Surrogate-model predictions

Q: What does estimated r²SCAN+rVV10 give for TiGa3(101) (I4/mmm)/ZnF2(100) (P4_2/mnm) (remark: this method failed a lab check: work of separation)?
A: The ideal work of separation (W_sep) is 1.27 J/m².

Q: What does estimated r²SCAN+rVV10 give for ZrNi3(10-10) (P6_3/mmc)/CrB(021) (Cmcm)?
A: The ideal work of separation (W_sep) is 5.47 J/m².

Q: What does estimated r²SCAN+rVV10 give for MoO2(100) (P4_2/mnm)/NiF2(110) (P4_2/mnm) (remark: this method failed a lab check: work of separation)?
A: The ideal work of separation (W_sep) is 1.19 J/m².

Q: What does estimated r²SCAN+rVV10 give for W(100) (Pm-3n)/Ta5N6(10-10) (P6_3/mcm)?
A: The ideal work of separation (W_sep) is 5.4 J/m².

Task: estimate the estimated r²SCAN+rVV10 result for Hf2Si(001) (I4/mcm)/TaRu(101) (P4/mmm).
Answer: ideal work of separation (W_sep) 4.25 J/m²

Q: What does estimated r²SCAN+rVV10 give for TaN(11-20) (P-62m)/Ba2ZnO3(001) (C2/c) (remark: this method failed a lab check: work of separation)?
A: The ideal work of separation (W_sep) is 1.89 J/m².

Task: estimate the estimated r²SCAN+rVV10 result for Fm-3m RbH(100) on Cmcm MgTi2O5(001).
Answer: ideal work of separation (W_sep) 0.66 J/m²

Task: estimate the estimated r²SCAN+rVV10 result for Y2C3(110) (I-43d)/ZrAl3(101) (I4/mmm).
Answer: ideal work of separation (W_sep) 2.4 J/m²

Q: What does estimated r²SCAN+rVV10 give for IrSi(101) (Pnma)/Ag(111) (Fm-3m)?
A: The ideal work of separation (W_sep) is 2.41 J/m².

Task: estimate the estimated r²SCAN+rVV10 result for Tl(10-10) (P6_3/mmc)/HoTl(110) (Pm-3m).
Answer: ideal work of separation (W_sep) 1.27 J/m²

Task: estimate the estimated r²SCAN+rVV10 result for Al2TiO5(010) (Cmcm)/V2O5(001) (P2_1/m).
Answer: ideal work of separation (W_sep) 0.23 J/m²

Q: What does estimated r²SCAN+rVV10 give for P63/mmc Be(10-11) on Pmn21 Cu2CdSiSe4(010) (remark: this method failed a lab check: work of separation)?
A: The ideal work of separation (W_sep) is 0.89 J/m².